Learned estimates of DFT results for known or invented materials:

When Fe2MgMnSi2Zr2 (P-4m2) is calculated with ML-DFT-r2SCAN, the elastic stiffness C12 is 61 GPa.

When GaIrMgSc (F-43m) is calculated with ML-DFT-r2SCAN, the imaginary part of the interband dielectric function at 1.25 eV is 16.4.

We ran ML-DFT-r2SCAN on CF2LaSc (P3m1) and found that its hole eff. mass (ab plane) is 2.44 mₑ.

When Ag3Cl4CsEu4Te4 (R-3m) is calculated with ML-r2SCAN+rVV10, the predicted fundamental gap including spin–orbit effects is 0.21 eV.

We ran ML-DFT-r2SCAN on Ag2BaGa6Sr (I4mm) and found that its imaginary part of the interband dielectric function at 1.5 eV is 27.0.

When Pt2SbSc (Cmcm) is calculated with ML-DFT-r2SCAN, the absorption cross section per unit volume of a small sphere in water from 700 to 1350 nm is 5.12 μm²/μm³.

We ran ML-DFT-r2SCAN on BiHf2Ta (P4/mmm) and found that its imaginary part of the dielectric constant at a wavelength of 633 nm is 21.8.

When TmCuAgIn (R3) is calculated with ML-DFT-r2SCAN, the unscreened Drude ħω_p is 4.44 eV.

We ran ML-DFT-r2SCAN on strontium pyroantimonate (Fd-3m) and found that its integrated molar absorption coefficient of the strongest IR band is 2911 km/mol.

We ran ML-DFT-r2SCAN on Mg5O6V (C2/m) and found that its V/N is 9.38 Å³/atom.

We ran ML-r2SCAN+U on F4MoNiO (Pbcm) and found that its T_Debye is 388 K.

We ran ML-r2SCAN+U on Mo3NaO16P3 (P-1) and found that its universal anisotropy factor AU is 2.17.